# Output of a DFT surrogate for possibly hypothetical materials

Mo5Si3 on SiGe(110)
functional: ML-r2SCAN with HSE06 band edges
remark: this method failed a lab check
Schottky barrier height for electrons: 0.67 eV

V2Zr (Fd-3m)
functional: ML-r²SCAN
E_form: 0.06 eV atom⁻¹

PdBe on amorphous SiO2
functional: ML-r²SCAN
remark: a learned potential made the glass
rigid work of separation: 0.94 J/m²

In12Zr2Te11Se15 (P1)
functional: ML-r2SCAN+rVV10
bulk elastic modulus: 21.9 GPa